Estimates, from a fitted model

Columns: ML-estimated mean atomic volume [Å³]; ML-estimated thermal conductivity k [W m⁻¹ K⁻¹]; ML-estimated shear modulus [GPa]; ML-estimated formation enthalpy [eV atom⁻¹]
BaNb2V2O11: 14.98 2.17 37.2 -2.80
KTmS2O6: 15.11 1.81 18.8 -2.27
Rb(NiS)2: 19.69 4.12 20.3 -0.74
FeAsSe3: 22.7 3.13 17.0 -0.27
CaYbSi4N7: 11.22 10.1 112 -1.53
K5HfAs3: 32.9 1.03 9.7 -0.69
InFe0.94V0.06O3: 11.33 7.3 73 -1.82
K3Rb6SnBr3F22: 18.58 0.64 9.4 -2.25